Estimates for ideal, clean interfaces

ML-r2SCAN+rVV10 run on film of NaTl-type LiGa (100) on cubic CdSe (100) (remark: this method failed a lab check: work of separation) finished: interface separation energy = 1.36 J/m2
ML-r2SCAN+rVV10 run on AgMg (110)/tungsten carbide-type TaN (10−10) interface (remark: this method has passed no lab check, and failed one on pairs that react) finished: work of interfacial separation per unit area = 1.68 J/m2
ML-r2SCAN+rVV10 run on film of cubic BP (110) on cubic KCl (110) finished: interface separation energy = 0.42 J/m2
ML-r2SCAN+rVV10 run on film of monoclinic CuAl (001) on tetragonal Ba2ZrO4 (001) (remark: this method failed a lab check: work of separation) finished: interface separation energy = 1.43 J/m2